ML-r²SCAN+rVV10 with HSE06 band edges gives CaMg<sub>2</sub>Bi<sub>2</sub> (0001) on AgLaOS (001) a barrier height for holes going from CaMg<sub>2</sub>Bi<sub>2</sub> to AgLaOS of 1.61 eV.
ML-r²SCAN+rVV10 with HSE06 band edges predicts that Bi<sub>2</sub>In<sub>4</sub>S<sub>9</sub> (001) on NaTmS<sub>2</sub> (0001) (remark: 4f levels left out) has a barrier height for holes going from Bi<sub>2</sub>In<sub>4</sub>S<sub>9</sub> to NaTmS<sub>2</sub> of -0.28 eV.
ML-r²SCAN+rVV10 with HSE06 band edges gives Fm-3m SrO(100) on P-4m2 InGaSb2(001) [zincblende (100)], fit 2 a barrier height for holes going from SrO to InGaSb<sub>2</sub> of -3.00 eV.
ML-r²SCAN+rVV10 with HSE06 band edges predicts that BaZnO<sub>2</sub> (0001) on MgWO<sub>4</sub> (010) has a barrier height for holes going from BaZnO<sub>2</sub> to MgWO<sub>4</sub> of 1.64 eV.
ML-r²SCAN+rVV10 with HSE06 band edges predicts that BaSe (100) on In<sub>2</sub>O<sub>3</sub> (100) has a barrier height for holes going from BaSe to In<sub>2</sub>O<sub>3</sub> of 2.00 eV.
ML-r²SCAN+rVV10 with HSE06 band edges gives P4/nmm LaOCl(001) on Fd-3m La2Zr2O7(110) a barrier height for holes going from LaOCl to La<sub>2</sub>Zr<sub>2</sub>O<sub>7</sub> of -1.04 eV.
ML-r²SCAN+rVV10 with HSE06 band edges gives R-3 MnTiO3(01-12) on Fm-3m LiH(100) a barrier height for holes going from MnTiO<sub>3</sub> to LiH of -0.03 eV.
ML-r²SCAN+rVV10 with HSE06 band edges gives Ca<sub>2</sub>Sn (100) on TiO<sub>2</sub> (110) (P4<sub>2</sub>/mnm) a barrier height for holes going from Ca<sub>2</sub>Sn to TiO<sub>2</sub> of 3.28 eV.
ML-r²SCAN+rVV10 with HSE06 band edges predicts that NaF (100) on KBr (110), lattice match 2 has a barrier height for holes going from NaF to KBr of -2.24 eV.
ML-r²SCAN+rVV10 with HSE06 band edges predicts that KH (100) on FeP<sub>2</sub> (010) has a barrier height for holes going from KH to FeP<sub>2</sub> of 0.52 eV.
ML-r²SCAN+rVV10 with HSE06 band edges gives AlF<sub>3</sub> (01-12) on BaZrO<sub>3</sub> (110) a barrier height for holes going from AlF<sub>3</sub> to BaZrO<sub>3</sub> of -3.56 eV.
ML-r²SCAN+rVV10 with HSE06 band edges predicts that CaTiO<sub>3</sub> (010) on monoclinic Al<sub>2</sub>O<sub>3</sub> (100) has a barrier height for holes going from CaTiO<sub>3</sub> to Al<sub>2</sub>O<sub>3</sub> of -0.09 eV.
ML-r²SCAN+rVV10 with HSE06 band edges gives ZnSe<sub>2</sub> (100) on GaNbO<sub>4</sub> (001) (C2/m) a barrier height for holes going from ZnSe<sub>2</sub> to GaNbO<sub>4</sub> of 2.93 eV.
ML-r²SCAN+rVV10 with HSE06 band edges gives CaGa<sub>4</sub>O<sub>7</sub> (100) on ZnAl<sub>2</sub>S<sub>4</sub> (110) a barrier height for holes going from CaGa<sub>4</sub>O<sub>7</sub> to ZnAl<sub>2</sub>S<sub>4</sub> of -1.11 eV.
ML-r²SCAN+rVV10 with HSE06 band edges gives SnO<sub>2</sub> (110) on ThNiSn (110) a barrier height for holes going from SnO<sub>2</sub> to ThNiSn of -3.12 eV.
ML-r²SCAN+rVV10 with HSE06 band edges gives MgMoN<sub>2</sub> (0001) on CrCl<sub>3</sub> (0001) a barrier height for holes going from MgMoN<sub>2</sub> to CrCl<sub>3</sub> of 2.99 eV.
ML-r²SCAN+rVV10 with HSE06 band edges gives RbYS<sub>2</sub> (11-20) on SnO<sub>2</sub> (100), lattice match 2 a barrier height for holes going from RbYS<sub>2</sub> to SnO<sub>2</sub> of 2.19 eV.
ML-r²SCAN+rVV10 with HSE06 band edges gives P-4m2 Si3Ge(110) [diamond structure (100)] on R-3m LaCuO2(01-12) a barrier height for holes going from Si<sub>3</sub>Ge to LaCuO<sub>2</sub> of 2.11 eV.
ML-r²SCAN+rVV10 with HSE06 band edges gives Pnma SnS(100) on Fm-3m MnS(100) a barrier height for holes going from SnS to MnS of 0.15 eV.
ML-r²SCAN+rVV10 with HSE06 band edges predicts that Pna21 MgSiN2(010) on P42/mnm SnO2(100) has a barrier height for holes going from MgSiN<sub>2</sub> to SnO<sub>2</sub> of 1.24 eV.
ML-r²SCAN+rVV10 with HSE06 band edges predicts that Pnma GeSe(001) on Fm-3m PbS(100) has a barrier height for holes going from GeSe to PbS of -0.16 eV.
ML-r²SCAN+rVV10 with HSE06 band edges gives GeSe (001) on Mg<sub>3</sub>Nb<sub>6</sub>O<sub>11</sub> (0001) a barrier height for holes going from GeSe to Mg<sub>3</sub>Nb<sub>6</sub>O<sub>11</sub> of -0.38 eV.
ML-r²SCAN+rVV10 with HSE06 band edges predicts that cubic C (110) on RhF<sub>3</sub> (0001) has a barrier height for holes going from C to RhF<sub>3</sub> of 0.19 eV.
ML-r²SCAN+rVV10 with HSE06 band edges predicts that OsAs<sub>2</sub> (010) on MgS (100) has a barrier height for holes going from OsAs<sub>2</sub> to MgS of 0.72 eV.